Rough figures, taken from calculations and perturbed at random

| compound | system | functional | binding energy when E_F lies at mid-gap [eV] |
|---|---|---|---|
| wurtzite GaN | nearest-neighbor pair of a Li_i interstitial and zinc substituting for gallium | approximate HSE06 | 0.7 |